Neither calculated nor measured, every value below is a machine-learned model's estimate of what the named method would find. Some random noise has been added.

The binding energy of the complex (neutral defects, energy cost of separating the pair) obtained with ML-estimated HSE for As on N's site next to B on Al's site in wurtzite AlN (P63mc) is 1.7 eV.
Density functional theory with ML-estimated HSE puts the binding energy E_b (> 0 is attractive) for neutral defects for the complex formed by a F-for-O substitution and a Cl interstitial defect in B1 MgO at 6.4 eV.
The ML-estimated HSE number for the binding energy (neutral pair relative to its separate neutral parts, positive if bound) of Br substituting for S and one Bi atom in place of a host S atom in adjacent positions in the monolayer WS2 lattice is 1.5 eV.
The ML-estimated HSE number for the E_bind for neutral pair from neutral constituents (positive means attraction) of Pt on Sn's site next to S on O's site in alpha-SnO (P4/nmm) is about 1.0 eV.
Modelling Ta on Al's site next to interstitial H in zinc-blende AlAs (F-43m) with ML-estimated HSE, one finds that the binding energy (positive = bound) for neutral pair from neutral constituents is about 1.8 eV.
For a defect pair of a substitutional Ge impurity at the Al site and a substitutional Se impurity at the As site in B3 AlAs, the ML-estimated HSE Eb (energy cost of separating the pair) for neutral pair from neutral constituents is 0.3 eV.
Based on ML-estimated HSE, the association energy for neutral defects (energy cost of separating the pair) for Si on As's site next to interstitial F in zinc-blende AlAs (F-43m) is estimated at 1.26 eV.
We consider C on P's site next to interstitial H in zinc-blende GaP (F-43m), for which the ML-estimated HSE binding energy (positive if they attract) (between neutral defects) is 2.9 eV.
For Co at the In position adjacent to Hf at the In position in cubic In2O3, we find the ML-estimated HSE pairing energy (energy released on pairing) for neutral pair from neutral constituents to be about 0.1 eV.
